Neural-network predictions for possibly hypothetical materials:

We ran ML-r²SCAN+rVV10 on rhombohedral NaErS2(0001)/V3N5(001) [Cmcm] and found that its closest atomic contact across the interface is 2.30 Å.

When F-43m AlP(100) on F-43m VFeSb(100) is calculated with ML-r²SCAN+rVV10, the closest atomic contact across the interface is 2.23 Å.

We ran ML-r²SCAN+rVV10 on monoclinic As2Te3(201)/tetragonal LaCuOS(102) and found that its closest atomic contact across the interface is 2.77 Å.

We ran ML-r²SCAN+rVV10 on monoclinic Ni5Ge3(100)/NaCl-type NdSb(100) and found that its closest atomic contact across the interface is 2.46 Å.

We ran ML-r²SCAN+rVV10 on orthorhombic P(010)/orthorhombic SrCaSi(001) and found that its closest atomic contact across the interface is 2.68 Å.

When trigonal HfS2(0001)/monoclinic Ga2S3(010) is calculated with ML-r²SCAN+rVV10, the closest atomic contact across the interface is 2.64 Å.

We ran ML-r²SCAN+rVV10 on cubic TaC(100)/orthorhombic NiSi(001) and found that its closest atomic contact across the interface is 1.88 Å.

We ran ML-r²SCAN+rVV10 on chalcopyrite AgGaTe2(110)/β′-TaRu(101) and found that its closest atomic contact across the interface is 2.53 Å.

We ran ML-r²SCAN+rVV10 on orthorhombic Nb2B3(010)/trigonal Si3N4(10-10) and found that its closest atomic contact across the interface is 2.01 Å.

When orthorhombic Al4CO4(110)/perovskite LaRhO3(110) is calculated with ML-r²SCAN+rVV10, the closest atomic contact across the interface is 1.79 Å.

When orthorhombic TiGe2(010)/tetragonal Mo5Si3(110), fit 4 is calculated with ML-r²SCAN+rVV10, the closest atomic contact across the interface is 2.45 Å.

We ran ML-r²SCAN+rVV10 on cubic InAs(110)/CsCl-type TlCl(100) and found that its closest atomic contact across the interface is 2.82 Å.

We ran ML-r²SCAN+rVV10 on body-centered tetragonal In(101)/rhombohedral CuGaO2(11-20) and found that its closest atomic contact across the interface is 2.37 Å.

We ran ML-r²SCAN+rVV10 on tetragonal AgAlS2(110)/hexagonal AlN(11-20) and found that its closest atomic contact across the interface is 1.86 Å.

We ran ML-r²SCAN+rVV10 on hexagonal PtSn(10-10)/cubic SrO(100) and found that its closest atomic contact across the interface is 2.13 Å.

When Fm-3m BaO(100) on P-3m1 Nd2O2Se(01-11), fit 2 is calculated with ML-r²SCAN+rVV10, the closest atomic contact across the interface is 2.44 Å.

We ran ML-r²SCAN+rVV10 on marcasite-type NiSb2(010)/orthorhombic Mo2C(010) and found that its closest atomic contact across the interface is 2.15 Å.

When rutile RuO2(100)/monoclinic Nb2Se(001) is calculated with ML-r²SCAN+rVV10, the closest atomic contact across the interface is 1.91 Å.

When WC-type ZrTe(10-11)/monoclinic Ta2O5(100) is calculated with ML-r²SCAN+rVV10, the closest atomic contact across the interface is 2.08 Å.

When cubic CuI(110)/rhombohedral AlF3(0001) is calculated with ML-r²SCAN+rVV10, the closest atomic contact across the interface is 2.15 Å.

We ran ML-r²SCAN+rVV10 on Pm-3m YMg(110) on Fm-3m Cu(100), fit 2 and found that its closest atomic contact across the interface is 2.55 Å.

We ran ML-r²SCAN+rVV10 on tetragonal BaNb7O9(001)/tetragonal ZnGa2S4(100) and found that its closest atomic contact across the interface is 2.83 Å.

We ran ML-r²SCAN+rVV10 on cubic NiMnSb(110)/hexagonal Ti2GaC(0001) and found that its closest atomic contact across the interface is 2.53 Å.

We ran ML-r²SCAN+rVV10 on P-3m1 HfTe2(0001) on Pm-3m SrTiO3(100) and found that its closest atomic contact across the interface is 3.17 Å.

When monoclinic ZnSiO3(100)/rhombohedral MgPSe3(0001) is calculated with ML-r²SCAN+rVV10, the closest atomic contact across the interface is 2.55 Å.

We ran ML-r²SCAN+rVV10 on cubic MgPd(110)/cubic SrO(100) and found that its closest atomic contact across the interface is 2.10 Å.

We ran ML-r²SCAN+rVV10 on cubic CaTe(100)/trigonal BaMg2Bi2(0001) and found that its closest atomic contact across the interface is 2.94 Å.

When rhombohedral Ba3As2O8(01-12)/TiO2(100) [P42/mnm], fit 3 is calculated with ML-r²SCAN+rVV10, the closest atomic contact across the interface is 1.90 Å.

We ran ML-r²SCAN+rVV10 on orthorhombic SrZnO2(001)/InSe(0001) [P63/mmc] and found that its closest atomic contact across the interface is 2.97 Å.

When orthorhombic Ni2Ge(001)/cubic CdSe(110) is calculated with ML-r²SCAN+rVV10, the closest atomic contact across the interface is 2.33 Å.

When perovskite YScO3(001)/cubic Ge(100) is calculated with ML-r²SCAN+rVV10, the closest atomic contact across the interface is 1.92 Å.

When hexagonal NiSb(10-10)/tetragonal ThOSe(001) is calculated with ML-r²SCAN+rVV10, the closest atomic contact across the interface is 2.97 Å.